| compound | space group | functional | shear elastic modulus [GPa] |
|---|---|---|---|
| Ge₉Tm₄S₁₅ | R3m | ML-r2SCAN+rVV10 | 24 |
| HfVMn4 | Pnma | ML-r2SCAN | 77 |
| MgSiO₃ (magnesium metasilicate) | Cmcm | ML-r2SCAN+rVV10 | 144 |
| Y₂Ge₄PdRh | I4mm | ML-r2SCAN | 33 |